Read every value below as a machine-learned estimate of what the stated method would give, not as a calculation or measurement. Some random noise has been added.

The interstitial-to-cluster binding energy obtained with ML-predicted HSE06 for the complex formed when an extra Sc atom between lattice sites joins a cluster of one Se substituted next to a vacancy in Si (remark: all defects neutral) is 3.0 eV.
For the relaxed film-substrate work of separation of the interface between Pt(111) and SiO2(001) (α-cristobalite structure) containing B at an areal density of 9.7 nm^-2 (remark: this method failed a lab check: a work of adhesion's change between two substrates), ML-predicted r2SCAN+rVV10 yields 2.9 J/m².
For a system consisting of one O atom in place of a host Si atom adjacent to the F_Ge substitutional defect in SiGe (remark: all defects neutral), the ML-predicted HSE06 defect-pair binding energy is 2.16 eV.
Next is the Li/Ge(001) interface with substitutional Mg on the Ge site (remark: an idealized interface), where ML-predicted r2SCAN puts the segregation energy (minimum dopant energy over interface sites minus its energy within the semiconductor) at -1.4 eV.
When the Mg(0001)/TiN(001) (rock salt structure) junction incorporating 9.2 atoms of C per square nanometre (remark: this method has passed no lab check, and failed one on pairs that react) is treated with ML-predicted r2SCAN+rVV10, the relaxed work of separation is about 0.4 J/m².
The trapping energy (energy released when the neutral cluster binds one more neutral interstitial) that ML-predicted HSE06 assigns to C at an interstitial site trapped by a monovacancy with one As substituted in its first shell in Si is 5.1 eV.
As for N substituting for Si at the Si(001) face beneath a layer of amorphous Hf2La2O7 (remark: an idealized interface; a learned potential made the glass), the best-site segregation energy (interface minus semiconductor interior) with ML-predicted r2SCAN comes out at -1.77 eV.
Density functional theory with ML-predicted r2SCAN+rVV10 puts the relaxed work of separation (cost per unit area of detaching the film, with the impurity on the more favourable face) for Cu(001) on ScB2(10-11) (aluminium diboride structure) with 7.2 N atoms per square nanometre where the two meet (remark: this method has passed no lab check, and failed one on pairs that react) at about 2.0 J/m².
This section concerns a single Te atom replacing Si at the interface between LaSe and SiGe(001) (remark: an idealized interface), whose interface segregation energy in ML-predicted r2SCAN is about -1.8 eV.
Note that the ML-predicted HSE06 complex binding energy (sum of the two neutral formation energies minus that of the neutral pair) for a defect pair in germanium with a substitutional Co atom next to substitutional B on the Ge site is about 0.1 eV.
For the pair binding energy (neutral charge states, negative if unbound) of Hf substituting for Ge paired with Sb on the Ge sublattice at nearest-neighbour distance in SiGe (F-43m), ML-predicted HSE06 yields 0.8 eV.
Here the relaxed separation work for the W(110)/fluorite-type CaF2(111) stack with N at an areal density of 3.9 nm^-2 between the layers (remark: this method failed a lab check: a work of adhesion's change between two substrates) is given by ML-predicted r2SCAN+rVV10 as 0.7 J/m².
ML-predicted r2SCAN | the Pd(111)/corundum-type In2O3(11-20) interface after the addition of 7.6e14 atoms/cm² of B (remark: not checked against measurements) | work of separation (relaxed separated slabs minus the joined interface, per unit area, with the impurity on its preferred side) | 1.8 J/m²
In the case of N on the Si sublattice sitting between the Er3Si5 (AlB2 type with ordered vacancies) film and the Si(110) surface (remark: an idealized interface), the bulk-to-interface segregation energy from ML-predicted r2SCAN is about -3.49 eV.
